Surrogate-model predictions

* P4̄m2 HgCdTe₂(100) [zincblende (110)] with a Fd3̄m Si(110) overlayer: ML-estimated r2SCAN+rVV10 work of separation 1.45 J/m²
* P4₂/mnm TiO₂(100) with a R3̄m RbSmO₂(0001) overlayer: ML-estimated r2SCAN+rVV10 work of separation 0.54 J/m²
* Pm3̄m CsPbBr₃(110) with a Pm3̄m TmTl(110) overlayer: ML-estimated r2SCAN+rVV10 (remark: this method failed a lab check: work of separation) work of separation 1.04 J/m²
* Fd3̄m C(110) with an I4₁/amd Sn(110) overlayer: ML-estimated r2SCAN+rVV10 (remark: this method failed a lab check: work of separation) work of separation 3.05 J/m²
* P3̄m1 CaZn₂P₂(0001) with a Fm3̄m Cu(111) overlayer: ML-estimated r2SCAN+rVV10 (remark: this method failed a lab check: work of separation) work of separation 1.71 J/m²
* Fd3̄m Ag₂MoO₄(110) with a P4₁32 Mo₃Al₂C(110) overlayer: ML-estimated r2SCAN+rVV10 (remark: this method failed a lab check: work of separation) work of separation 2.52 J/m²
* F4̄3m InP(100) with a Pm3̄m CuAu₃(100) overlayer: ML-estimated r2SCAN+rVV10 (remark: this method failed a lab check: work of separation) work of separation 2.45 J/m²
* R3̄m AgScO₂(0001) with a Pnma YScO₃(110) overlayer: ML-estimated r2SCAN+rVV10 work of separation 1.56 J/m²
* Fm3̄m NaH(100) with a P4₂/mnm MoO₂(100) overlayer: ML-estimated r2SCAN+rVV10 (remark: this method failed a lab check: work of separation) work of separation 0.71 J/m²
* P-3m1 ZrTe2(0001) on F-43m ZnSe(111)A: ML-estimated r2SCAN+rVV10 (remark: this method failed a lab check: work of separation) work of separation 0.35 J/m²
* Pm-3m NiAl(110) on P6/mmm ThIr5(11-21): ML-estimated r2SCAN+rVV10 work of separation 4.04 J/m²
* Fd3̄m ZrW₂(100) with a Fm3̄m Cu(111) overlayer: ML-estimated r2SCAN+rVV10 work of separation 3.95 J/m²